{"formula": "tin(101)/single-layer gallium(II) sulfide", "xc": "ML-r²SCAN+rVV10 with HSE06 band edges", "remark": "this method failed a lab check", "electron Schottky barrier [eV]": 0.62}
{"formula": "monoclinic CdSiOsBr₈", "sg": "No. 15", "xc": "ML-r²SCAN+rVV10", "m_e* [m_0]": 1.79}
{"formula": "orthorhombic Nb-Ir-Sn compound Nb₁₂IrSn₃", "sg": "No. 47", "xc": "ML-r2SCAN", "bulk modulus B_0 [GPa]": 184}
{"formula": "(010)-oriented orthorhombic Lu-Rh-Sn compound LuRhSn₄ surface", "sg": "No. 63", "xc": "ML-RPBE", "RPBE E_ad(COOH) [eV]": -0.32}
{"formula": "rhombohedral tellurium (Te)", "sg": "No. 148", "case": "Li interstitial defect", "xc": "ML-HSE06", "remark": "further charges may be stable", "(+/0) level relative to the valence band maximum [eV]": 0.87}
{"formula": "Co-Hf-B metallic glass (10 at.% Hf and 7 at.% B, balance Co)", "xc": "ML-r2SCAN", "remark": "a learned potential made the glass; the modulus is about 15% above a fully relaxed glass's", "Young's modulus (Y) [GPa]": 153}
{"formula": "Fm-3m Th(100) on R-3m MgCN2(11-20)", "xc": "ML-r²SCAN+rVV10 with HSE06 band edges", "remark": "this method failed a lab check", "electron Schottky barrier [eV]": 1.55}
{"formula": "rhombohedral Tl₂ZnCdSb₆S₁₂", "sg": "No. 146", "xc": "ML-r2SCAN", "valence-band hole effective mass [m_0]": 2.07}
{"formula": "hexagonal Ba₃YPa₂O₉ (barium yttrium protactinium oxide)", "sg": "No. 194", "xc": "ML-r2SCAN", "E_f [eV per atom]": -3.54}
{"formula": "monoclinic Na₁₆Ga₇FeS₂₀ (sodium gallium iron sulfide)", "sg": "No. 14", "xc": "ML-r²SCAN+rVV10", "m_e* [m_0]": 32}
{"formula": "hexagonal Zr₂Ta₂GaB₆ (zirconium tantalum gallium boride)", "sg": "No. 187", "case": "(112̄8)-oriented surface", "xc": "ML-r2SCAN", "work function Φ [eV]": 4.07}
{"formula": "a-S-Ga-As-Si (14 at.% Ga, 7 at.% As and 7 at.% Si, balance S)", "xc": "ML-r²SCAN+D3", "remark": "a learned potential made the glass", "formation energy [eV per atom]": -0.32}